Values estimated by a neural network (not simulated directly).

When SiGe₃BrF₉ (P-6) is calculated with ML-r2SCAN + spin-orbit coupling, the valence-band spin splitting is 1.65 meV.